Compound	Method	Remark	Result
amorphous Si26Te6S68	ML-HSE06	a learned potential made the glass	estimated bandgap energy with band tails omitted 3.10 eV
a-Ta0.61Si0.2La0.19O2.21	ML-HSE06	a learned potential made the glass	estimated band gap including tail states 4.91 eV
a-Ge0.55Te0.45	ML-r²SCAN+D3	a learned potential made the glass	estimated bandgap energy with band tails omitted 1.00 eV
a-Mg0.44Si0.4Al0.16O1.48	ML-r2SCAN	a learned potential made the glass	estimated band gap including tail states 4.21 eV
a-Te0.62As0.21Se0.17	ML-r²SCAN+D3	a learned potential made the glass	estimated bandgap energy with band tails omitted 1.01 eV
a-Si0.64Y0.23La0.13O1.82	ML-r2SCAN	a learned potential made the glass	estimated band gap including tail states 4.59 eV
a-Te0.49Ge0.23Sb0.18Si0.1	ML-r²SCAN+D3	a learned potential made the glass	estimated bandgap energy with band tails omitted 1.03 eV
amorphous Mg60Sc25Se15 oxide	ML-HSE06	a learned potential made the glass	estimated band gap including tail states 4.62 eV
amorphous silicon magnesium oxynitride (Si0.69Mg0.31O1.229N0.307)	ML-HSE06	a learned potential made the glass	estimated band gap including tail states 4.55 eV
a-Se0.51Sb0.49	ML-HSE06	a learned potential made the glass	estimated bandgap energy with band tails omitted 1.60 eV
a-Si0.59Y0.27La0.08Ti0.06O1.82	ML-HSE06	a learned potential made the glass	estimated band gap including tail states 5.00 eV
a-Te0.78Si0.12Ga0.1	ML-HSE06	a learned potential made the glass	estimated bandgap energy with band tails omitted 1.36 eV